A neutral Pd vacancy in Zn4Pd4Ce3 (Immm) (palladium-rich environment) was studied in ML-r2SCAN, where its E_form equals 1.81 eV.

A neutral Bi vacancy in YBiO3 (Pnma) (bismuth-rich environment) was studied in ML-r2SCAN, where its E_form equals 5.49 eV.

A neutral O vacancy in Al2LuGdO6 (Amm2) (oxygen-rich environment) was studied in ML-r2SCAN, where its E_form equals 6.85 eV.

Within ML-r2SCAN+rVV10, a neutral Te vacancy in BiLa3Te2 (P-3m1) (tellurium-rich environment) is found to have an E_form of 4.57 eV.

A neutral Zr vacancy in Zr2BPdW7 (Im-3m) (zirconium-rich environment) was studied in ML-r2SCAN, where its E_form equals 4.55 eV.

A neutral I vacancy in Ra3Er2O5I2 (I4/mmm) (I-rich) was studied in ML-r2SCAN, where its E_form equals 4.47 eV.

Within ML-r2SCAN, a neutral Cu vacancy in CuSr2O3 (P-3m1) (copper-rich environment) is found to have an E_form of 1.77 eV.

Within ML-r2SCAN, a neutral Te vacancy in Al2CdTe4 (I-42m) (tellurium-rich environment) is found to have an E_form of 2.47 eV.

Within ML-r2SCAN, a neutral Pd vacancy in Sc2Pd5Pt (Pbam) (Pd-rich) is found to have an E_form of 1.57 eV.

A neutral Cd vacancy in Cd2Pd5 (C2/c) (cadmium-rich environment) was studied in ML-r2SCAN, where its E_form equals 2.39 eV.

Within ML-r2SCAN, a neutral Rh vacancy in PbRh2Ti (Fm-3m) (rhodium-rich environment) is found to have an E_form of 0.21 eV.

Within ML-HSE06, a neutral O vacancy in YSiTaO6 (P312) (oxygen-rich environment) is found to have an E_form of 6.37 eV.

A neutral Ti vacancy in TiCu2K2S4 (P4_2/mcm) (titanium-rich environment) was studied in ML-r2SCAN+rVV10, where its E_form equals 6.60 eV.

A neutral P vacancy in AcP5 (P2_1/m) (phosphorus-rich environment) was studied in ML-r2SCAN, where its E_form equals 1.20 eV.

A neutral Se vacancy in Sc3AsSe3 (R3c) (selenium-rich environment) was studied in ML-r2SCAN+rVV10, where its E_form equals 3.92 eV.

A neutral O vacancy in Ni3AsPO8 (P1) (O-rich) was studied in ML-r2SCAN+U, where its E_form equals 2.81 eV.